Note: every value here is a machine-learned estimate of the named method's result; none was calculated or measured. Some random noise has been added.

Using ML-HSE06, we find that the defect-pair binding energy for a complex of O at a site normally held by P and Zr on the In sublattice at nearest-neighbour separation in InP (F-43m) (remark: all defects neutral) is 1.0 eV.
The ML-r2SCAN value of the film-substrate work of separation (including relaxation, with the impurity remaining on the surface where it is more stable) for Ru(0001) on BaO-ended BaZrO3(001) (cubic perovskite structure) with 6.6 atoms of F per square nanometre where the two meet (remark: not checked against measurements) is 1.0 J/m².
Property: work of adhesion (energy per area to part the interface into relaxed surfaces, leaving the impurity where the energy is lower); system: a film of In(101) on anti-anatase-type Mo2N(100) with 1.29 ML of N at the interface (remark: this method has passed no lab check, and failed one on pairs that react); ML-r2SCAN+rVV10 value: 0.3 J/m².
Property: complex binding energy (sum of the two neutral formation energies minus that of the neutral pair); system: the Zn interstitial and B at a site normally held by In in adjacent positions in the InGaAs2 (P-4m2) lattice; ML-HSE06 value: 0.6 eV.
Method: ML-r2SCAN; property: impurity-modified work of separation; structure: a layer of Pb(001) on a substrate of Si-ended A15-type Mo3Si(110) with Mg impurities at 6.9e14 cm⁻² sandwiched between them (remark: not checked against measurements); value: 0.98 J/m².
Question: For Tl(0001) on MoB2(01-12) (rhombohedral MoB2 structure) with F at 4.6 atoms per nm² between them (remark: not checked against measurements), what is the work of adhesion (energy per area to part the interface into relaxed surfaces, leaving the impurity where the energy is lower) in ML-r2SCAN? Answer: 0.7 J/m2.
Question: For a complex of the Ta_i defect and the W-on-Si substitution at nearest-neighbour separation in Si, what is the binding energy (neutral pair relative to its separate neutral parts, positive if bound) in ML-HSE06? Answer: 2.4 eV.
The ML-r2SCAN+rVV10 functional places the relaxed work of separation (impurity left on the energetically preferred surface) for Cu(111)/lithium niobate-type LiTaO3(10-10) with B at 6.4 atoms per nm² between film and substrate (remark: this method failed a lab check: a work of adhesion's change between two substrates) at 1.47 J/m².
If ML-r2SCAN is used for the ScPt3/Si(111) heterointerface hosting the Bi_Si substitutional defect (remark: an idealized interface), the resulting segregation energy per atom (most stable interface position minus a position inside the semiconductor) is about -1.02 eV.
